crystal	space group	functional	remark	highest zone-center phonon [cm-1]
B6 C6 Co1 Pr1	No. 194	ML-r2SCAN meta-GGA	without LO-TO splitting	1388
Ca3 Mg1 Se4	No. 198	ML-r2SCAN meta-GGA	without LO-TO splitting	273
Ag1 Cu4 Zr1	No. 216	ML-r2SCAN meta-GGA	without LO-TO splitting	317
Ba2 Ca2 O1 P2	No. 139	ML-r2SCAN+rVV10	without LO-TO splitting	360
AgZn2GaTe4	Pm	ML-r2SCAN meta-GGA	without LO-TO splitting	220
Ag2 B2 O1 Se3	No. 5	ML-r2SCAN meta-GGA	without LO-TO splitting	992
ordered Sr0.5Ca0.5MgGe	No. 164	ML-r2SCAN meta-GGA	without LO-TO splitting	290
Bi2 Cs12 Ir3 O15	No. 4	ML-r2SCAN meta-GGA	without LO-TO splitting	725